Machine-learning estimates, not calculations

| formula | theory | work of separation per unit area [J m-2] |
|---|---|---|
| Fm-3m AgCl(110) on Pnma PbCl2(100) | ML-estimated r²SCAN+rVV10 | 0.4 |